At the ML-r²SCAN level, Zr2CoBi3O4 (I4/mmm) shows a Debye-averaged speed of sound of 2.27 km/s.

At the ML-r2SCAN+rVV10 level, Cs2FeCl4 (P4/mmm) shows a Debye-averaged speed of sound of 1.72 km/s.

At the ML-r²SCAN level, YPt4In6 (P-6m2) shows a Debye-averaged speed of sound of 1.86 km/s.

According to ML-r²SCAN, TbNi4As2 (P4_2/mnm) has a Debye-averaged speed of sound of 3.07 km/s.

At the ML-r²SCAN level, Zr2S3 (R-3) shows a Debye-averaged speed of sound of 3.76 km/s.

According to ML-r²SCAN, La4Zn3Cu (R-3m) has a Debye-averaged speed of sound of 2.11 km/s.

At the ML-r²SCAN level, Ba5V5Cu4Pd4Rh2 (P4/mmm) shows a Debye-averaged speed of sound of 1.97 km/s.

At the ML-r²SCAN level, TlSc4Se3 (P6_3/mmc) shows a Debye-averaged speed of sound of 2.96 km/s.

According to ML-r²SCAN, LiGdGePt3 (Cmme) has a Debye-averaged speed of sound of 2.17 km/s.

According to ML-r²SCAN, Cu3Al2(SeO3)6 (P2_1/c) has a Debye-averaged speed of sound of 3.15 km/s.

At the ML-r²SCAN level, Nd2Rh3Al (Cmmm) shows a Debye-averaged speed of sound of 2.28 km/s.

According to ML-r²SCAN, La2RhPt3Si4 (P-4m2) has a Debye-averaged speed of sound of 2.69 km/s.

At the ML-r²SCAN level, ZrRuRhAl (F-43m) shows a Debye-averaged speed of sound of 3.94 km/s.

At the ML-r²SCAN level, Ba3SrMn4Al16 (F-43m) shows a Debye-averaged speed of sound of 3.84 km/s.

According to ML-r²SCAN, Hf6NiP2 (P-62m) has a Debye-averaged speed of sound of 3.01 km/s.

At the ML-r²SCAN level, Ni2TaSi (Pmc2_1) shows a Debye-averaged speed of sound of 3.26 km/s.

According to ML-r²SCAN, Y2In7Pt6 (Immm) has a Debye-averaged speed of sound of 1.92 km/s.

At the ML-r2SCAN+rVV10 level, IrVTe4 (Cm) shows a Debye-averaged speed of sound of 1.73 km/s.

According to ML-r²SCAN, Mg2LaIr3O12 (R-3m) has a Debye-averaged speed of sound of 3.48 km/s.

At the ML-r²SCAN level, La2Pd4RhPt (Amm2) shows a Debye-averaged speed of sound of 2.12 km/s.

According to ML-r2SCAN+U, AlAsO2 (Fd-3m) has a Debye-averaged speed of sound of 4.64 km/s.

At the ML-r2SCAN+rVV10 level, PtSiS3 (C2/m) shows a Debye-averaged speed of sound of 1.96 km/s.

According to ML-r²SCAN, Pt5AlP (P4/mmm) has a Debye-averaged speed of sound of 2.52 km/s.

According to ML-r²SCAN, CaLaHf8In2Au4 (P-1) has a Debye-averaged speed of sound of 2.13 km/s.

At the ML-r²SCAN level, Zn22Ir3Rh3 (C2/m) shows a Debye-averaged speed of sound of 2.60 km/s.

At the ML-r²SCAN level, CuTa6Zn5 (Cmmm) shows a Debye-averaged speed of sound of 2.33 km/s.

At the ML-r²SCAN level, GdRu2 (P63/mmc) shows a Debye-averaged speed of sound of 1.89 km/s.

At the ML-r2SCAN+rVV10 level, NbMnTe2 (Pma2) shows a Debye-averaged speed of sound of 1.89 km/s.

According to ML-r²SCAN, InTi3S6 (P-1) has a Debye-averaged speed of sound of 2.83 km/s.

At the ML-r²SCAN level, Tm3Cu4Si2As2 (P1) shows a Debye-averaged speed of sound of 3.06 km/s.

According to ML-r²SCAN, Fe5O4(PO4)2 (P-1) has a Debye-averaged speed of sound of 4.14 km/s.

According to ML-r²SCAN, Lu5Pa2In5O20 (Ia-3d) has a Debye-averaged speed of sound of 2.97 km/s.